Surrogate-model predictions

We ran ML-predicted r2SCAN+rVV10 on a Pm3̄m KMgH₃ (100)/I4̄ Cu₂ZnGeTe₄ (001) stack and found that its interface separation energy is 0.63 J/m².